compound & method & remark & EWF [eV] \\
\hline
GaRe on amorphous Al2O3 & ML-r²SCAN & a learned potential made the glass; this method failed a lab check & 4.07 \\
Hf3Ca on amorphous HfO2 & ML-r²SCAN & a learned potential made the glass; this method failed a lab check & 3.26 \\
HfSiO₄–crystalline MoNb interface & ML-r²SCAN & a learned potential made the glass; this method failed a lab check & 4.17 \\
HfSiO₄–crystalline HfTi interface, interfacial oxygen 7 nm⁻² & ML-r²SCAN & a learned potential made the glass; this method failed a lab check & 3.89 \\
SiO₂–crystalline W₃Ir interface & ML-r²SCAN & a learned potential made the glass; this method failed a lab check & 4.53 \\
HfO₂–crystalline HfYN₂ interface & ML-r²SCAN & a learned potential made the glass; this method failed a lab check & 3.35 \\
Mg3Ir on amorphous HfSiO4 & ML-r²SCAN & a learned potential made the glass; this method failed a lab check & 3.69 \\
HfO₂–Ag₃Cr interface & ML-r²SCAN & a learned potential made the glass; this method failed a lab check & 3.97 \\
ZrO₂–crystalline TiW interface & ML-r²SCAN & a learned potential made the glass; this method failed a lab check & 3.72 \\
SiO₂–largely disordered Sc₃W interface & ML-r²SCAN & a learned potential made the glass; this method failed a lab check & 3.28 \\
crystalline MoSc on amorphous SiO2 & ML-r²SCAN & a learned potential made the glass; this method failed a lab check & 3.35 \\
Al₂O₃–IrRu interface & ML-r²SCAN & a learned potential made the glass; this method failed a lab check & 4.66 \\
ZrO₂–crystalline TaW interface & ML-r²SCAN & a learned potential made the glass; this method failed a lab check & 3.79 \\
Al₂O₃–Sr₃Mo interface & ML-r²SCAN & a learned potential made the glass; this method failed a lab check & 3.29 \\
crystalline BaN on amorphous Al2O3 & ML-r²SCAN & a learned potential made the glass; this method failed a lab check & 3.32 \\
Al₂O₃–largely disordered Be₃Ni interface, interfacial oxygen 7 nm⁻² & ML-r²SCAN & a learned potential made the glass; this method failed a lab check & 3.78 \\